- Co1 Ge2 Y1 (R$\bar{3}$m): ML-DFT (r2SCAN) interband ε2 (5 eV) 11.0
- Co2 Ni1 Te4 (Cm): ML-r²SCAN+rVV10 interband ε2 (5 eV) 6.94
- Er1 Ge2 Nb1 (Immm): ML-DFT (r2SCAN) interband ε2 (5 eV) 11.8
- Ba1 Ni2 (P6/mmm): ML-DFT (r2SCAN) interband ε2 (5 eV) 3.50
- ordered IrSn$_{0.25}$Si$_{0.75}$ (Pm): ML-DFT (r2SCAN) interband ε2 (5 eV) 11.6
- LuAu2In (P63/mmc): ML-DFT (r2SCAN) interband ε2 (5 eV) 6.51
- Ca2Pd8As (Amm2): ML-DFT (r2SCAN) interband ε2 (5 eV) 4.90
- C6 Nb1 Zr5 (C2/m): ML-DFT (r2SCAN) interband ε2 (5 eV) 10.6
- Al3 La2 Pd4 Zn1 (P$\bar{4}$m2): ML-DFT (r2SCAN) interband ε2 (5 eV) 6.33
- Ca2 Fe1 Ni3 Si4 (P$\bar{4}$m2): ML-DFT (r2SCAN) interband ε2 (5 eV) 7.19
- Ag6 Al1 Zn2 (C2/m): ML-DFT (r2SCAN) interband ε2 (5 eV) 3.28
- Al3In9Ga4Rh6 (P63/m): ML-DFT (r2SCAN) interband ε2 (5 eV) 8.7
- Al2 Fe2 Ga2 Ir1 Ni2 Rh1 (C2): ML-DFT (r2SCAN) interband ε2 (5 eV) 8.6
- Ca2 Fe3 Ni2 (C2/m): ML-DFT (r2SCAN) interband ε2 (5 eV) 4.39
- Hf2ZrP (Cmcm): ML-DFT (r2SCAN) interband ε2 (5 eV) 9.5
- Y5Sc6Co4Sn2 (Fm-3m): ML-DFT (r2SCAN) interband ε2 (5 eV) 6.83
- Fe1 Nb1 Ni1 Zr1 (P2$_1$/m): ML-DFT (r2SCAN) interband ε2 (5 eV) 10.7
- Ge1 In4 Mg4 (I4/mmm): ML-DFT (r2SCAN) interband ε2 (5 eV) 1.40
- Dy3 Sn6 Ti5 Zr10 (Pm$\bar{3}$): ML-DFT (r2SCAN) interband ε2 (5 eV) 8.5
- Ta4PdGeB2 (P-6m2): ML-DFT (r2SCAN) interband ε2 (5 eV) 11.6
- Ba1 Sc2 Zn3 (P4/mmm): ML-DFT (r2SCAN) interband ε2 (5 eV) 5.76
- La2Pt3Si5 (Ibam): ML-DFT (r2SCAN) interband ε2 (5 eV) 9.8
- Fe4 La6 Pd1 Rh3 Ti2 (R3): ML-DFT (r2SCAN) interband ε2 (5 eV) 7.54
- SmAu2Si2 (P4/nmm): ML-DFT (r2SCAN) interband ε2 (5 eV) 7.35
- Ag4 Bi2 La1 (R$\bar{3}$m): ML-DFT (r2SCAN) interband ε2 (5 eV) 6.46
- Mg4Ag2Ga5 (P2/m): ML-DFT (r2SCAN) interband ε2 (5 eV) 2.31
- Sb2 Si2 Ta1 Ti1 (P4mm): ML-DFT (r2SCAN) interband ε2 (5 eV) 17.2
- Dy1 N2 Zr3 (C2/m): ML-DFT (r2SCAN) interband ε2 (5 eV) 7.03
- Cu6 Fe3 Pt18 W4 Zn1 (Pm): ML-DFT (r2SCAN) interband ε2 (5 eV) 7.66
- Al4 Cr5 Fe1 (P4/mmm): ML-DFT (r2SCAN) interband ε2 (5 eV) 9.3
- Al1 Au3 Sr2 (Pmm2): ML-DFT (r2SCAN) interband ε2 (5 eV) 4.82
- Co1 Sc5 Zn4 (P4/mmm): ML-DFT (r2SCAN) interband ε2 (5 eV) 7.39